Approximate values from a learned model for materials that may not exist

ML-DD-RSH-CAM run on K2RaLi14Zr4O17 (P-1, no. 2), Zr_i center (remark: further charges may be stable) finished: transition level above valence band (0/-1) = 6.63 eV
ML-r²SCAN run on Sr2LuBiO6 (P21/c) finished: hole mass = 3.3 m_e
ML-r²SCAN run on Ti8W7 (P42/mnm, no. 136), (210) slab finished: work function = 3.90 eV
ML-HSE run on Na2ZrSb2S6 (P-1) finished: estimated band gap = 1.89 eV